Estimates, from a fitted model

For each compound: ML-estimated Debye temperature Θ_D [K]; ML-estimated formation enthalpy [eV atom⁻¹]; ML-estimated Young's modulus [GPa]; ML-estimated volume per atom [Å³]; ML-estimated thermal expansion coefficient α [10⁻⁶/K]
Co-Al compound Co3Al, 418, -0.25, 170, 11.65, 12.0
BaYSAs2, 255, -1.61, 80, 26.5, 12.4
lutetium vanadium silicide (LuV6Si6), 621, -0.57, 290, 14.02, 9.1
Tm0.85Tb0.15, 188, -0.09, 69, 30.4, 11.6
Mo3Sb6.95Si0.05, 284, -0.07, 150, 22.0, 11.3
Zr-Ta compound ZrTa2, 182, -0.05, 90, 20.0, 6.0
Ba2Cu2Zn(SeO)2, 252, -1.65, 90, 18.46, 15.9
EuFe5, 320, 0.02, 130, 15.06, 14.1
YCu2As2S2Ge4, 304, -0.48, 90, 19.80, 11.7
BaMn2Al9, 417, -0.23, 120, 18.32, 14.8
Bi-Ga compound Bi0.92Ga0.08, 109, 0.01, 33, 32.5, 17.8
DyCa3Ga, 217, -0.30, 34, 34.8, 19.5
TePd2P2, 228, -0.40, 90, 18.33, 12.9